* β-Al0.25In0.5Ga1.25O3/β-Ga2O3, (−201) orientation, at the in-plane lattice constant of β-AlIn0.5Ga0.5O3: an ML model of a dielectric-dependent hybrid with spin–orbit coupling (remark: this method failed a lab check) conduction-band offset (β-Ga2O3 minus β-Al0.25In0.5Ga1.25O3) -0.07 eV
* bismuth telluride monolayer on a niobium diselenide electrode: ML-r2SCAN+rVV10 with HSE06 band edges (remark: this method failed a lab check) n-type Schottky barrier height 0.37 eV
* Im-3m Nb(100) on I-4 BAsO4(100): ML-r2SCAN+rVV10 with HSE06 band edges (remark: this method failed a lab check) n-type Schottky barrier height 1.75 eV
* amorphous Cu81Mg12Ti7 oxide: ML-r2SCAN+rVV10 (remark: a learned potential made the glass) modulus of elasticity 83 GPa
* HfTaSiBaOx glass (Hf:Ta:Si:Ba = 74:15:6:5): ML-r2SCAN (remark: a learned potential made the glass) static dielectric constant ε_0 17.3
* Bi2Ca2Sr2O [No. 4]: ML-r2SCAN+rVV10 hole effective mass 0.32 m₀
* InOBr (2L): ML-r2SCAN+rVV10 (remark: this method failed a lab check) separation energy per unit area 0.214 J m⁻²
* NbCuH14C10O8 [C2/c]: ML-r2SCAN shear modulus 8.1 GPa
* Ra6ScBi3O14 [C2/c]: ML-r2SCAN E_form -2.33 eV per atom
* Al0.375Ga0.625As0.375Sb0.625/gallium antimonide, (110) orientation, at the in-plane lattice constant of In0.75Al0.25P: ML-HSE06 with spin–orbit coupling (remark: this method failed a lab check) valence-band offset (Al0.375Ga0.625As0.375Sb0.625 minus GaSb) -0.53 eV
* W2Sc2C3(30-1) surface [No. 5]: ML-RPBE E_ad of N using RPBE -1.82 eV
* P4/mmm MnIr(110) on Cmcm Al2TiO5(011), fit 2: ML-r2SCAN+rVV10 with HSE06 band edges (remark: this method failed a lab check) n-type Schottky barrier height 0.99 eV
* a-SiO2/a-HfO2 interface with Ca–B oxide interlayer (cation ratio 75:25): ML-r2SCAN (remark: a learned potential made the glass; this method failed a lab check; the HfO2 is largely crystalline) V_t shift -0.719 V
* film of scandium oxide (100) [Ia-3] on NaErS2(10-14) [R-3m]: ML-r2SCAN+rVV10 (remark: this method failed a lab check) work of separation per unit area 1.24 J m⁻²
* a-SiO2/a-HfO2 interface with Gd–Sn oxide interlayer (cation ratio 75:25): ML-r2SCAN (remark: a learned potential made the glass; this method failed a lab check; the HfO2 is largely crystalline) V_t shift -0.359 V
* amorphous La0.5Ti0.5O1.5N0.17 on monolayer WS2: ML-r2SCAN with hybrid band edges (remark: a learned potential made the glass; this method failed a lab check) conduction-band offset (La0.5Ti0.5O1.5N0.17 minus WS2) 2.20 eV